formula  space group  method  resistivity ρ at 300 K [uOhm cm]
PdAg6Au  P63mc  ML-DFT-PBEsol  2.79